About these data: all values are estimated by a machine-learned model of the named method and are neither calculated nor measured. Some random noise has been added.

Using ML-HSE06, we find that the defect-defect binding energy for O at a site normally held by Ge as a nearest neighbour of substitutional F on the Ge site in SiGe (F-43m) (remark: all defects neutral) is about 1.2 eV.
The ML-HSE06 pair stabilization energy (energy saved by combining two neutral defects into a neutral complex) for the first-neighbour pair formed by an interstitial O atom and Nb on the Ge sublattice in Ge (Fd-3m) is 2.03 eV.
The cumulative binding energy for a vacancy with three As and one Sb on neighbouring lattice sites in Si (remark: all defects neutral), according to ML-HSE06, is 6.8 eV.
For reference, the ML-HSE06 interstitial detachment energy (cost of moving the added interstitial far from the cluster, all species neutral) for the complex formed when interstitial Cu joins a cluster of two Te substituted next to a vacancy in Ge (Fd-3m) is 2.9 eV.
We report the ML-r2SCAN relaxed interfacial work of separation for Tl(0001) bonded to CoSi(001) (FeSi structure) with an amount of B equivalent to 0.44 ML in between (remark: not checked against measurements) as 1.24 J/m².
The ML-r2SCAN interfacial segregation energy for one Sc atom in an interstitial position at the interface of BaGe on Si(111) (remark: an idealized interface) is -1.01 eV.
For an extra F atom between lattice sites at the interface that SiGe(110) forms with V3Ge (remark: an idealized interface), the segregation energy (minimum dopant energy over interface sites minus its energy within the semiconductor) at the ML-r2SCAN level of theory is -0.9 eV.
The ML-r2SCAN functional places the interfacial segregation energy for a single N atom replacing Ge where Ni2Si meets Ge(001) (remark: an idealized interface) at -1.3 eV.
Entry for one Pd atom in an interstitial position at the interface of amorphous Y0.8Al0.2O1.5 on Si(001) (remark: an idealized interface; a learned potential made the glass): ML-r2SCAN interface segregation energy = -0.88 eV.
